Output of a DFT surrogate for real and hypothetical materials.

interface between Ag (111) and SrMoO4 (112) (scheelite structure) by ML-r2SCAN+rVV10 with HSE06 band edges => electron barrier height 1.1 eV
interface between Pt (111) and LiCl (001) (rock salt structure) by ML-r2SCAN+rVV10 with HSE06 band edges => electron barrier height 4.8 eV
interface between K (110) and LaPO4 (001) (monazite structure) by ML-r2SCAN+rVV10 with HSE06 band edges => electron barrier height 1.7 eV
interface between Pd (001) and CaWO4 (112) (scheelite structure) by ML-r2SCAN+rVV10 with HSE06 band edges => electron barrier height 1.9 eV
interface between Tl (0001) and Sc2O3 (110) (bixbyite structure) by ML-r2SCAN+rVV10 with HSE06 band edges => electron barrier height 2.2 eV
interface between Ce (001) and In2O3 (110) (bixbyite structure) by ML-r2SCAN+rVV10 with HSE06 band edges => electron barrier height -0.6 eV
interface between NiAl (110) and BN (110) (zinc blende structure) by ML-r2SCAN+rVV10 with HSE06 band edges => electron barrier height 2.9 eV
interface between Rh (001) and Zr-terminated CaZrO3 (010) (orthorhombic perovskite structure) by ML-r2SCAN+rVV10 with HSE06 band edges => electron barrier height 2.7 eV
interface between Pt (111) and BaWO4 (101) (scheelite structure) by ML-r2SCAN+rVV10 with HSE06 band edges => electron barrier height 3.7 eV
interface between Al (001) and BeO (11−20) (wurtzite structure) by ML-r2SCAN+rVV10 with HSE06 band edges => electron barrier height 4.5 eV
Bi(0001) on Hf-ended SrHfO3(101) (orthorhombic perovskite structure) by ML-r2SCAN+rVV10 with HSE06 band edges => electron barrier height 3.2 eV
interface between Cu (111) and LiYF4 (112) (scheelite structure) by ML-r2SCAN+rVV10 with HSE06 band edges => electron barrier height 4.3 eV
interface between Cd (0001) and YPO4 (100) (zircon structure) by ML-r2SCAN+rVV10 with HSE06 band edges => electron barrier height 3.2 eV
interface between Os (0001) and Li3PO4 (010) (lithiophosphate structure) by ML-r2SCAN+rVV10 with HSE06 band edges => electron barrier height 4.3 eV
interface between Pd (111) and LaInO3 (010) (orthorhombic perovskite structure) by ML-r2SCAN+rVV10 with HSE06 band edges => electron barrier height 2.5 eV
interface between Al3Sc (111) and Al2O3 (01−12) (corundum structure) by ML-r2SCAN+rVV10 with HSE06 band edges => electron barrier height 3.5 eV